## NiAs on AlGaAs2(110)
ML-r²SCAN results
interface energy: 1.0 J/m²

## WB2/Ge(110) stack
ML-r²SCAN results
interface energy: 1.7 J/m²

## Ta2Ni/Si(110) stack
ML-r²SCAN results
interface energy: 0.2 J/m²

## MgEr on BeTe(110)
ML-r²SCAN results
interface energy: -1.0 J/m²

## AuGa/AlGaSb2(001) stack
ML-r²SCAN results
interface energy: 0.5 J/m²

## NiSi2/β-Ga2O3(001) stack
ML-r²SCAN results
interface energy: 0.8 J/m²

## SrVO3/GaAs(001) stack
ML-r²SCAN results
interface energy: -0.2 J/m²

## RuO2/ZnO(0001) stack
ML-r²SCAN results
interface energy: 1.3 J/m²

## Hf2Si/diamond(110) stack
ML-r²SCAN results
interface energy: 3.6 J/m²

## IrSi/6H-SiC(000-1) stack
ML-r²SCAN results
interface energy: 1.6 J/m²

## Ca/ZnS(001) stack
ML-r²SCAN results
interface energy: -4.9 J/m²

## GdSi/In2AsP(001) stack
ML-r²SCAN results
interface energy: -0.5 J/m²

## VIr/Ge(001) stack
ML-r²SCAN results
interface energy: 1.1 J/m²

## Ca2In/CdTe(001) stack
ML-r²SCAN results
interface energy: -1.9 J/m²

## TaPd3/AlGaSb2(110) stack
ML-r²SCAN results
interface energy: 0.1 J/m²

## ZrAl3/AlSb(110) stack
ML-r²SCAN results
interface energy: 1.2 J/m²

## ZrRu2 on InAs(110)
ML-r²SCAN results
interface energy: 0.4 J/m²

## YSi/diamond(111) stack
ML-r²SCAN results
interface energy: 3.1 J/m²

## RhIn/InGaP2(001) stack
ML-r²SCAN results
interface energy: 0.7 J/m²

## PtSi/Ga2AsSb(110) stack
ML-r²SCAN results
interface energy: 0.5 J/m²

## Hf2Pd on GaAs(001)
ML-r²SCAN results
interface energy: 0.3 J/m²

## Nb3Ga2/SiGe(110) stack
ML-r²SCAN results
interface energy: 0.9 J/m²

## SrSi/CdZnTe2(110) stack
ML-r²SCAN results
interface energy: -1.0 J/m²

## Zr6FeAl2 on Si(111)
ML-r²SCAN results
interface energy: -0.3 J/m²